# Estimates from a network trained on simulations for known or invented materials

Q: What does ML-r2SCAN give for crystalline BaBeN2 on an a-HfO2 substrate, with 7 interfacial O atoms per nm² (remark: a learned potential made the glass)?
A: The unrelaxed work of separation is 3.16 J/m².

Q: What does ML-r2SCAN give for LaTa on an a-SiO2 substrate (remark: a learned potential made the glass)?
A: The unrelaxed work of separation is 2.35 J/m².

Q: What does ML-r2SCAN give for crystalline IrHfN2 on an a-Al2O3 substrate, with 2 interfacial O atoms per nm² (remark: a learned potential made the glass)?
A: The unrelaxed work of separation is 2.93 J/m².

Task: estimate the ML-r2SCAN result for largely disordered La on an a-ZrO2 substrate, with 2 interfacial O atoms per nm² (remark: a learned potential made the glass).
Answer: unrelaxed work of separation 4.53 J/m²

Task: estimate the ML-r2SCAN result for Bi3Ir on amorphous ZrO2 (remark: a learned potential made the glass).
Answer: unrelaxed work of separation 0.13 J/m²

Q: What does ML-r2SCAN give for Pd3Ti on amorphous HfSiO4 (remark: a learned potential made the glass)?
A: The unrelaxed work of separation is 1.07 J/m².

Task: estimate the ML-r2SCAN result for HfMg on an a-Al2O3 substrate (remark: a learned potential made the glass).
Answer: unrelaxed work of separation 1.99 J/m²

Q: What does ML-r2SCAN give for PtIn on an a-Al2O3 substrate (remark: a learned potential made the glass)?
A: The unrelaxed work of separation is 0.76 J/m².

Q: What does ML-r2SCAN give for crystalline Nb3TcN4 on an a-HfSiO4 substrate, with 7 interfacial O atoms per nm² (remark: a learned potential made the glass)?
A: The unrelaxed work of separation is 2.44 J/m².

Q: What does ML-r2SCAN give for crystalline Ir3Ca on an a-Al2O3 substrate (remark: a learned potential made the glass)?
A: The unrelaxed work of separation is 2.56 J/m².

Task: estimate the ML-r2SCAN result for Re3W on an a-HfO2 substrate (remark: a learned potential made the glass).
Answer: unrelaxed work of separation 2.85 J/m²

Q: What does ML-r2SCAN give for Mo on an a-ZrO2 substrate, with 7 interfacial O atoms per nm² (remark: a learned potential made the glass)?
A: The unrelaxed work of separation is 2.65 J/m².